Machine-learning estimates, not calculations

I41/amd Sn(100) on Fm-3m Cu(100) was studied in surrogate r2SCAN+rVV10, where its work of interfacial separation equals 2.1 J/m2.
the orthorhombic LaRh (010)/orthorhombic Bi2TeO5 (100) interface was studied in surrogate r2SCAN+rVV10 (remark: this method failed a lab check: work of separation), where its work of interfacial separation equals 1 J/m2.
C2/c Pd5B2(100) on Cmc21 WP2(010) was studied in surrogate r2SCAN+rVV10, where its work of interfacial separation equals 2.6 J/m2.
Within surrogate r2SCAN+rVV10, the cubic LaS (100)/hexagonal PtSb (10-10) interface is found to have a work of interfacial separation of 1.5 J/m2.
the cubic V3Sn (110)/tetragonal BaHI (001) interface was studied in surrogate r2SCAN+rVV10 (remark: this method failed a lab check: work of separation), where its work of interfacial separation equals 0.7 J/m2.
the cubic LaZn (110)/orthorhombic ScSi (010) interface was studied in surrogate r2SCAN+rVV10, where its work of interfacial separation equals 1.7 J/m2.
the bcc Li (110)/orthorhombic Pd2B (010) interface was studied in surrogate r2SCAN+rVV10, where its work of interfacial separation equals 2.6 J/m2.
the hcp Lu (0001)/triclinic HfZrO4 (110) [baddeleyite (110)] interface was studied in surrogate r2SCAN+rVV10 (remark: this method failed a lab check: work of separation), where its work of interfacial separation equals 2.3 J/m2.
R32 Ni3S2(10-11) on P-3m1 SrMg2N2(10-11) was studied in surrogate r2SCAN+rVV10 (remark: this method failed a lab check: work of separation), where its work of interfacial separation equals 1 J/m2.
P63/mmc Zr(10-11) on P63/mmc GaSe(0001) was studied in surrogate r2SCAN+rVV10 (remark: this method failed a lab check: work of separation), where its work of interfacial separation equals 1.6 J/m2.
the TiSi2 (010) (Fddd)/hexagonal Nd (0001) interface was studied in surrogate r2SCAN+rVV10, where its work of interfacial separation equals 2.6 J/m2.
Within surrogate r2SCAN+rVV10, Hf(0001) on W2C(101) (ζ-Fe2N structure) (remark: this method has passed no lab check, and failed one on pairs that react) is found to have a work of separation (WoS) of 4.8 J/m2.
Within surrogate r2SCAN+rVV10, the tetragonal BaNb4O6 (100)/tetragonal BaNb7O9 (001) interface is found to have a work of interfacial separation of 3.2 J/m2.
Within surrogate r2SCAN+rVV10, the monoclinic TaTe2 (20-1)/tetragonal TiAl3 (001) interface is found to have a work of interfacial separation of 1.3 J/m2.
Within surrogate r2SCAN+rVV10, the tetragonal MoSi2 (001)/tetragonal Zr3GeO8 (001) interface (remark: this method failed a lab check: work of separation) is found to have a work of interfacial separation of 2.2 J/m2.
the orthorhombic SrRuO3 (010)/tetragonal PaAs2 (001) interface was studied in surrogate r2SCAN+rVV10, where its work of interfacial separation equals 4.1 J/m2.
the NaTl-type LiGa (100)/rhombohedral RbLaS2 (10-14) interface was studied in surrogate r2SCAN+rVV10 (remark: this method failed a lab check: work of separation), where its work of interfacial separation equals 0.8 J/m2.
the hexagonal CrSb (0001)/trigonal Zr5Te6 (11-20) interface was studied in surrogate r2SCAN+rVV10, where its work of interfacial separation equals 1.8 J/m2.
Within surrogate r2SCAN+rVV10, the TaN (10-10) (P-6m2)/C49 ZrSi2 (010) interface is found to have a work of interfacial separation of 2.9 J/m2.
the monoclinic Ta6S (100)/cubic HfO2 (110) interface was studied in surrogate r2SCAN+rVV10 (remark: this method failed a lab check: work of separation), where its work of interfacial separation equals 2 J/m2.
Within surrogate r2SCAN+rVV10, Pm-3m HoMg(100) on P-6m2 TaN(10-11) is found to have a work of interfacial separation of 3.4 J/m2.
P4bm Ba2TiSi2O8(100) on R-3c Ga2O3(0001) was studied in surrogate r2SCAN+rVV10, where its work of interfacial separation equals 1.3 J/m2.
Within surrogate r2SCAN+rVV10, rock salt-type LiCl (110) covered by Bi (0001) (remark: this method failed a lab check: a work of adhesion's change between two substrates) is found to have a work of separation (WoS) of 0.2 J/m2.
Within surrogate r2SCAN+rVV10, the rhombohedral LaSb5O12 (10-14)/rhombohedral GaF3 (01-12) interface is found to have a work of interfacial separation of 0.7 J/m2.
the fcc Pd (110)/hexagonal Hf5Si3 (0001) interface was studied in surrogate r2SCAN+rVV10, where its work of interfacial separation equals 5.8 J/m2.
Within surrogate r2SCAN+rVV10, Pm-3m CuAu3(100) on Fm-3m NbN(100) is found to have a work of interfacial separation of 2 J/m2.
Within surrogate r2SCAN+rVV10, the fcc Al (100)/cubic GaP (100) interface (remark: this method failed a lab check: work of separation) is found to have a work of interfacial separation of 1.5 J/m2.
Within surrogate r2SCAN+rVV10, the C15 NdPt2 (100)/B27-TiB (001) interface is found to have a work of interfacial separation of 3.8 J/m2.
Within surrogate r2SCAN+rVV10, the cubic ZnFe2O4 (100)/orthorhombic KAuO2 (010) interface is found to have a work of interfacial separation of 0.8 J/m2.
the cubic HfW2 (100)/B2 PrMg (100) interface was studied in surrogate r2SCAN+rVV10, where its work of interfacial separation equals 3.5 J/m2.
the fcc Pb (111)/tetragonal ZrH2 (101) interface was studied in surrogate r2SCAN+rVV10, where its work of interfacial separation equals 1.4 J/m2.
Within surrogate r2SCAN+rVV10, the layered LiNbO2 (0001)/columbite CaNb2O6 (100) interface is found to have a work of interfacial separation of 2.3 J/m2.